ML-r²SCAN predicts that the (100) surface of SnGa2O4 (I-4) has an ionization energy of 6.23 eV.
ML-r2SCAN+rVV10 predicts that the (001) face of monoclinic Rb₂CeScSe₄ (P2/m) has an ionization energy of 1.21 eV.
ML-r²SCAN gives the (001) face of orthorhombic Na₄Rh₂O₅ (Pnna) an ionization energy of 1.92 eV.
ML-r2SCAN+rVV10 gives the (010) surface of Y2CaTe4 (Pnma) an ionization energy of 5.32 eV.